These calculated values have been blurred a little, so none is exact.

For In substituting for Al or Ga at the Al0.25Ga0.75As/GaAs(001) interface (2D concentration of 1.56×10¹⁴ atoms per cm²), we find the approximate r²SCAN energy difference ΔE (Al site in the 2nd Al0.25Ga0.75As atomic plane minus main interfacial site) to be about 0.08 eV.
Result for the GaAs/Ge(110) interface containing Na interstitials (2D concentration of 1.46×10¹⁴ atoms per cm²), approximate HSE level, interstitial site energy in the bulk-like region of GaAs, referenced to the main interfacial site: about 0.2 eV.
We consider Al substituting for Ge or Si at the Si0.5Ge0.5/Si(110) heterointerface (2D concentration of 1.19×10¹⁴ atoms per cm²) (remark: the alloy is an ordered stand-in), for which the approximate r²SCAN dopant energy on the Si lattice site in the third Si atomic layer from the interface, relative to the primary interface site is 0.3 eV.
The short answer is that the approximate r²SCAN E(In site, bulk In0.5Ga0.5As) − E(main interface site) for substitutional Cd on the Al, Ga or In site at the In0.5Al0.5As/In0.5Ga0.5As(001) heterointerface (2D concentration of 1.44×10¹⁴ atoms per cm²) is about 0.1 eV.
The approximate r²SCAN result for the site energy w.r.t. the main interface site (substituting for Si, 1st Si0.75Ge0.25 atomic layer) of Ga substituting for Ge or Si at the Si0.75Ge0.25/Si(001) heterointerface (2D concentration of 1.69×10¹⁴ atoms per cm²) (remark: the alloy is an ordered stand-in) is about 0.06 eV.
Next is Bi substituting for As or P at the In0.5Al0.5As/InP(001) interface (2D concentration of 1.43×10¹⁴ atoms per cm²), where approximate r²SCAN puts the ΔE (replacing P in InP atomic layer 6, with respect to the main interface site) at 0.1 eV.
In the approximate r²SCAN description of Be in place of Al or Ga at the interface of Al0.25Ga0.75As on GaAs(001) (1.56×10¹⁴ per cm²), the energy at the Ga site in the seventh atomic layer of GaAs relative to the main interface site is -0.05 eV.
The table lists the approximate HSE E(Si site, bulk Si0.5Ge0.5) − E(main interface site) for Si0.5Ge0.5 on Ge(001) with a substitutional Be impurity (Ge or Si site) at the interface (2D concentration of 1.55×10¹⁴ atoms per cm²) (remark: the alloy is an ordered stand-in) as about 0.47 eV.
Question: For Sb in place of N at the interface of In0.25Ga0.75N on GaN(0001) (2.85×10¹⁴ per cm²), what is the E(N site, bulk In0.25Ga0.75N) − E(main interface site) in approximate r²SCAN? Answer: about 0.10 eV.
Based on approximate HSE, the total energy with the impurity replacing Ge in the first atomic layer of Ge minus that with it at the main interface site for GaAs on Ge(110) with C incorporated on Ge sites at the interface (2D concentration of 1.46×10¹⁴ atoms per cm²) is estimated at 0.02 eV.
This section concerns the Bi-on-As substitutional defect at the interface of In0.25Ga0.75As on (001)-oriented GaAs (2D concentration of 1.56×10¹⁴ atoms per cm²), whose site energy w.r.t. the main interface site (substituting for As, 1st In0.25Ga0.75As atomic layer) in approximate r²SCAN is 0.1 eV.
